SrCdSe2 [P3m1], Cd-on-Se antisite, at the chemical potential limit most favorable to the defect by ML-r2SCAN+rVV10 with HSE06 band edges (remark: further charges may be stable) => formation energy with Fermi level in mid gap 1.4 eV
amorphous In6Ge8Se86 by ML-r2SCAN+rVV10 (remark: a learned potential made the glass) => Young's modulus 14 GPa
Nd2Zr2O7 [C2/m], (11-1) surface by ML-r2SCAN => surface energy 1.0 J/m²
hexagonal Nb2AlC(0001)/hexagonal Si3N4(10-10) Schottky contact by ML-r2SCAN+rVV10 with HSE06 band edges (remark: this method failed a lab check) => electron barrier 3.2 eV
VTiF6 [R-3] by ML-HSE06 => electronic permittivity 3.8
In0.125Al0.75Ga0.125N/In0.25Ga0.75N on GaN(10−10) by ML-HSE06 with spin–orbit coupling (remark: this method failed a lab check) => electron barrier from the first layer into the second -1.0 eV
VO3 [R-3c], (21-31) face by ML-r2SCAN => surface energy 0.2 J/m²
crystalline Nb3MoC4 on amorphous HfSiO4 by ML-r2SCAN (remark: a learned potential made the glass) => unrelaxed work of separation 1.0 J/m²